These calculated values have been blurred a little, so none is exact

compound	system	functional	remark	charge-neutral pair binding energy [eV]
monoclinic HfO2	N at a site normally held by O next to La at a site normally held by Hf	approximate HSE06	La_Hf–N_O(0) has rearranged away from the named sites; the host may rearrange around La_Hf–N_O(0)	1.92